amorphous As53Ga4S43 by an ML model of a learned potential => dens. 3.51 g/cm³
Ta2O5-SiO2-Al2O3 glass (32.9 mol% Ta2O5 and 7 mol% Al2O3, balance SiO2) by an ML model of a learned potential => dens. 4.45 g/cm³
amorphous As39Ga13Si6Se42 by an ML model of a learned potential => dens. 4.33 g/cm³
Te82As9Ga9 glass by an ML model of a learned potential => dens. 5.61 g/cm³
amorphous Si30Ge8Sb9S53 by an ML model of a learned potential => dens. 2.26 g/cm³
amorphous Si63Al37 oxynitride with 6% N by an ML model of a learned potential => dens. 2.44 g/cm³
amorphous Sr61Si39 oxynitride with 28% N by an ML model of a learned potential => dens. 3.95 g/cm³
Sb55S45 glass by an ML model of a learned potential => dens. 4.68 g/cm³
amorphous Ge10Ga12As8Se44Te26 by an ML model of a learned potential => dens. 4.74 g/cm³
amorphous Si89Sr5Y6 oxide by an ML model of a learned potential => dens. 2.45 g/cm³
SiO2-Y2O3-La2O3-Ta2O5 glass (23.2 mol% Y2O3, 18.8 mol% La2O3 and 2.9 mol% Ta2O5, balance SiO2) by an ML model of a learned potential => dens. 4.74 g/cm³
Te63Ge25Sb12 glass by an ML model of a learned potential => dens. 5.61 g/cm³
Te50Si41As9 glass by an ML model of a learned potential => dens. 4.18 g/cm³
Al2O3-SiO2-Sc2O3 glass (27.2 mol% Al2O3 and 19.9 mol% Sc2O3, balance SiO2) by an ML model of a learned potential => dens. 2.84 g/cm³
Al2O3-doped SiO2 glass (2 mol% Al2O3) by an ML model of a learned potential => dens. 2.18 g/cm³
Te69Se23Sb8 glass by an ML model of a learned potential => dens. 5.60 g/cm³
Te82Sb9Si9 glass by an ML model of a learned potential => dens. 5.51 g/cm³
Se37Ga22Ge21Te20 glass by an ML model of a learned potential => dens. 4.84 g/cm³
amorphous As79Sc21 oxynitride with 14% N by an ML model of a learned potential => dens. 3.90 g/cm³
La2O3/Al2O3-doped SiO2 glass (9.1 mol% La2O3 and 5.1 mol% Al2O3) by an ML model of a learned potential => dens. 2.91 g/cm³
Te65Ga15Sb12As8 glass by an ML model of a learned potential => dens. 5.58 g/cm³
S35Se25Sb23As17 glass by an ML model of a learned potential => dens. 4.16 g/cm³
Te59Si29Ga7Ge5 glass by an ML model of a learned potential => dens. 4.36 g/cm³
Te79Si17As4 glass by an ML model of a learned potential => dens. 4.98 g/cm³
amorphous Y57Si36Ti7 oxynitride with 14% N by an ML model of a learned potential => dens. 4.26 g/cm³
amorphous Si78Al17La5 oxide by an ML model of a learned potential => dens. 2.47 g/cm³
amorphous Sc56Si44 oxynitride with 10% N by an ML model of a learned potential => dens. 3.19 g/cm³
amorphous As49Si51 by an ML model of a learned potential => dens. 3.83 g/cm³
Se51Sb27Te17Ge5 glass by an ML model of a learned potential => dens. 5.14 g/cm³
amorphous Si73Al27 oxynitride with 34% N by an ML model of a learned potential => dens. 2.68 g/cm³
Sc2O3/SrO-doped SiO2 glass (9.9 mol% Sc2O3 and 7.7 mol% SrO) by an ML model of a learned potential => dens. 2.58 g/cm³
Se63Si32As5 glass by an ML model of a learned potential => dens. 3.09 g/cm³